A fitted model's guesses for real and hypothetical materials (not first-principles results).

Calculations on Cmcm ScGe(111) on F-43m ZnS(110) with ML-r²SCAN+rVV10 (remark: this method failed a lab check) yield a W_sep of 1.0 J/m^2.
With ML-r²SCAN with HSE06 band edges, we obtain for YIr2 on Ge(111) (remark: this method failed a lab check) an electron Schottky barrier of 0.5 eV.
With ML-r²SCAN, we obtain for amorphous Ge59Sc27Al14 oxynitride with 21% N (remark: a learned potential made the glass) an estimated E_gap (incl. tail states) of 3.1 eV.
Calculations on P-site Se (Se_P) in Al2Ga6Ge3P12 in P4/mnc, no. 128 with ML-r²SCAN with HSE06 band edges (remark: further charges may be stable) yield an acceptor level (1-/0) above E_v of 1.6 eV.
With ML-r²SCAN, we obtain for ScCaN in F-43m an estimated band gap of 0.0 eV.
With ML-r²SCAN, we obtain for Cu2TlGaTeS3 in P1, no. 1 an isotopically pure average lattice thermal conductivity at room temperature (r2SCAN, BTE) of 2.0 W m-1 K-1.
Calculations on SrMg4(PO4)3F in Fmm2 with ML-r²SCAN yield an isotopically pure average lattice thermal conductivity at room temperature (r2SCAN, BTE) of 2.9 W m-1 K-1.
Calculations on ZrIr2/6H-SiC(000-1) with ML-r²SCAN with HSE06 band edges (remark: this method failed a lab check) yield an electron Schottky barrier of 1.0 eV.